Surrogate-model predictions for materials that may not exist (not first-principles results):

When GaSi$_{2}$Ni$_{21}$B$_{7}$ [R-3m] is calculated with ML-r²SCAN, the average linear thermal expansivity at T = 300 K is 10.2 ppm/K.
When CoZn$_{3}$ [Fm-3m] is calculated with ML-r²SCAN, quasi-harmonic to first order, the mean linear thermal expansion coefficient at 300 K from r2SCAN is 19.9 ppm/K.
We ran ML-r²SCAN, quasi-harmonic to first order on Ti$_{4}$PdS$_{8}$ [P6$_{3}$/mmc] and found that its mean linear thermal expansion coefficient at 300 K from r2SCAN is 14.8 ppm/K.
We ran ML-r²SCAN, quasi-harmonic to first order on SnCa$_{2}$N$_{2}$ [P4$_{2}$/mbc] and found that its mean linear thermal expansion coefficient at 300 K from r2SCAN is 12.5 ppm/K.
When PtBi$_{2}$Se$_{2}$ [P1] is calculated with ML-r²SCAN, the average linear thermal expansivity at T = 300 K is 12.1 ppm/K.
We ran ML-r²SCAN, quasi-harmonic to first order on SrTeO$_{3}$·H$_{2}$O [P2$_{1}$/c] and found that its mean linear thermal expansion coefficient at 300 K from r2SCAN is 16.1 ppm/K.
We ran ML-r²SCAN+rVV10, quasi-harmonic to first order on Nb$_{3}$Te$_{4}$Se$_{2}$ [C2/m] and found that its mean linear thermal expansion coefficient at 300 K from r2SCAN is 16.5 ppm/K.
When CuCoHfSc [P321] is calculated with ML-r²SCAN, quasi-harmonic to first order, the mean linear thermal expansion coefficient at 300 K from r2SCAN is 10.4 ppm/K.
We ran ML-r²SCAN on Al$_{2}$CaO$_{4}$ [P2$_{1}$/m] and found that its average linear thermal expansivity at T = 300 K is 7.8 ppm/K.
When Mn4SiO6 [C222] is calculated with ML-r²SCAN, quasi-harmonic to first order, the mean linear thermal expansion coefficient at 300 K from r2SCAN is 8.0 ppm/K.
We ran ML-r²SCAN, quasi-harmonic to first order on HfThCrPH2N2 [P4mm] and found that its mean linear thermal expansion coefficient at 300 K from r2SCAN is 7.1 ppm/K.
We ran ML-r²SCAN on Cu2As2O7 [C2/c] and found that its average linear thermal expansivity at T = 300 K is 6.1 ppm/K.
When Al$_{3}$NdNiO$_{7}$ [Cmm2] is calculated with ML-r²SCAN, quasi-harmonic to first order, the mean linear thermal expansion coefficient at 300 K from r2SCAN is 5.9 ppm/K.
We ran ML-r²SCAN on Mg$_{2}$O$_{3}$ [Pnnm] and found that its average linear thermal expansivity at T = 300 K is 10.4 ppm/K.
When In$_{3}$S$_{4}$ [P6$_{3}$/m] is calculated with ML-r²SCAN, the average linear thermal expansivity at T = 300 K is 14.3 ppm/K.
When Ga3Si2 [P4/mbm] is calculated with ML-r²SCAN, the average linear thermal expansivity at T = 300 K is 16.5 ppm/K.
We ran ML-r²SCAN+rVV10, quasi-harmonic to first order on wurtzite-derived Mg$_{2}$PN$_{3}$ and found that its mean linear thermal expansion coefficient at 300 K from r2SCAN is 5.2 ppm/K.
We ran ML-r²SCAN+rVV10 on Ba$_{4}$Al$_{4}$CuP$_{8}$Rh$_{3}$ [Cmme] and found that its average linear thermal expansivity at T = 300 K is 10.7 ppm/K.
We ran ML-r²SCAN, quasi-harmonic to first order on GaHgCo$_{2}$ [Fm-3m] and found that its mean linear thermal expansion coefficient at 300 K from r2SCAN is 19.3 ppm/K.
We ran ML-r²SCAN, quasi-harmonic to first order on LaO2C [R-3m] and found that its mean linear thermal expansion coefficient at 300 K from r2SCAN is 8.3 ppm/K.
When CrBeKS$_{3}$ [Cmcm] is calculated with ML-r²SCAN, quasi-harmonic to first order, the mean linear thermal expansion coefficient at 300 K from r2SCAN is 16.7 ppm/K.
When IrMnCo$_{4}$ [P4/mmm] is calculated with ML-r²SCAN, quasi-harmonic to first order, the mean linear thermal expansion coefficient at 300 K from r2SCAN is 9.5 ppm/K.
When Si$_{31}$C [I-43m] is calculated with ML-r²SCAN, the average linear thermal expansivity at T = 300 K is 3.2 ppm/K.
When FeIr$_{4}$Hf$_{3}$ [P4/mmm] is calculated with ML-r²SCAN, quasi-harmonic to first order, the mean linear thermal expansion coefficient at 300 K from r2SCAN is 7.5 ppm/K.